Estimated by a model fitted to DFT

ML-estimated HSE06 gives the 1NN complex of the Ge-on-Si substitution with Ta substituting for Hf in hafnon (HfSiO4) a binding energy (positive if they attract) (between neutral defects) of 0.11 eV. ML-estimated HSE06 gives Na at a Hf site beside Mg replacing a Hf atom in monoclinic HfO2 (remark: shallow levels aren't counted) a ε(-1/-3) above the valence band maximum of 1.64 eV. surrogate HSE06 gives Nb at a Zr site next to substitutional P on the Zr sublattice in monoclinic ZrO2 a fixed-charge binding energy (q = -1) of 0.19 eV. ML-HSE06 predicts that one P atom in place of a host Ga atom adjacent to Ge on the Ga sublattice in β-Ga2O3 [C2/m] has a binding energy of the +1 complex of 0.19 eV. ML-predicted HSE06 predicts that the +1 state of Al_i in ZnO (wurtzite) has a migration energy of 1.1 eV. ML-estimated r2SCAN predicts that N(i) with charge 0 in ZnS (zinc-blende) has an activation energy for migration of 1.51 eV. ML-estimated r2SCAN predicts that Au_Si bound to a nearest-neighbour Si vacancy in C54 TiSi2 has a migration barrier of 1.25 eV. estimated HSE06 gives N on the C sublattice with Cl occupying one C site as its nearest neighbour in 4H-SiC a stabilization energy of the pair in Cl_C(+2) + N_C(+1) → Cl_C–N_C(+3) of -0.68 eV.